ML estimates for known or invented materials (not simulated directly).

MgGeN2(100) grown on BeTe(110) by ML-r2SCAN+rVV10 (remark: this method failed a lab check) -> W_sep 1.02 J/m²
TaNi2(001) grown on SrY2O4(001) by ML-r2SCAN+rVV10 (remark: this method failed a lab check) -> W_sep 1.77 J/m²
Im-3m Cr(100) on F-43m ZnS(100), fit 2 by ML-r2SCAN+rVV10 (remark: this method failed a lab check) -> W_sep 1.87 J/m²
Nb3Te4(10-10) grown on hexagonal GaN(10-10) by ML-r2SCAN+rVV10 (remark: this method failed a lab check) -> W_sep 1.38 J/m²
PrMg2(100) grown on cubic ZrO2(111) by ML-r2SCAN+rVV10 (remark: this method failed a lab check) -> W_sep 1.19 J/m²
BaSnO3(110) grown on BaAgP(11-20) by ML-r2SCAN+rVV10 (remark: this method failed a lab check) -> W_sep 1.41 J/m²
GaAsO4(0001) grown on NiFe2O4(011) [spinel (111)], fit 3 by ML-r2SCAN+rVV10 (remark: this method failed a lab check) -> W_sep 1.76 J/m²
F-43m GaSb(110) on Pnma Ca2Ge(001) by ML-r2SCAN+rVV10 (remark: this method failed a lab check) -> W_sep 1.21 J/m²
P63/mmc Cr2AlC(0001) on Pnma GeS(100) by ML-r2SCAN+rVV10 (remark: this method failed a lab check) -> W_sep 2.79 J/m²
monoclinic MoO2(10-1) grown on c-BN(100), fit 2 by ML-r2SCAN+rVV10 (remark: this method failed a lab check) -> W_sep 3.46 J/m²
Mg(10-10) grown on CaZn2P2(0001) by ML-r2SCAN+rVV10 (remark: this method failed a lab check) -> W_sep 1.07 J/m²
Pt(110) grown on Pd3B(001) by ML-r2SCAN+rVV10 (remark: this method failed a lab check) -> W_sep 3.85 J/m²
Ta(100) grown on LaBr3(10-10) by ML-r2SCAN+rVV10 (remark: this method failed a lab check) -> W_sep 0.68 J/m²
Nb3Ge(100) grown on BiOCl(001) by ML-r2SCAN+rVV10 (remark: this method failed a lab check) -> W_sep 0.94 J/m²
Fm-3m KCl(110) on R-3m AgScO2(0001) by ML-r2SCAN+rVV10 (remark: this method failed a lab check) -> W_sep 0.99 J/m²
VRh3(110) grown on trigonal Si3N4(10-10) by ML-r2SCAN+rVV10 (remark: this method failed a lab check) -> W_sep 3.44 J/m²
TiO2(112) (I41/amd) grown on orthorhombic CsPbBr3(010) by ML-r2SCAN+rVV10 (remark: this method failed a lab check) -> W_sep 0.52 J/m²
Cs2HgO2(001) grown on LuRh2(100), fit 4 by ML-r2SCAN+rVV10 (remark: this method failed a lab check) -> W_sep 1.72 J/m²
ZnTe(110) grown on hexagonal BN(0001) by ML-r2SCAN+rVV10 (remark: this method failed a lab check) -> W_sep 0.23 J/m²
Hf5Ge3(10-10) grown on B(10-11) by ML-r2SCAN+rVV10 (remark: this method failed a lab check) -> W_sep 4.28 J/m²
TaAs2(100) grown on BeO(10-10) by ML-r2SCAN+rVV10 (remark: this method failed a lab check) -> W_sep 0.66 J/m²
Cs2HgO2(001) grown on MnTiO3(01-12) by ML-r2SCAN+rVV10 (remark: this method failed a lab check) -> W_sep 0.50 J/m²
Pmc21 InGaN2(110) [wurtzite (10-10)] on Fm-3m RbF(100) by ML-r2SCAN+rVV10 (remark: this method failed a lab check) -> W_sep 0.79 J/m²
cubic ZnS(110) grown on TlInS2(0001) by ML-r2SCAN+rVV10 (remark: this method failed a lab check) -> W_sep 0.20 J/m²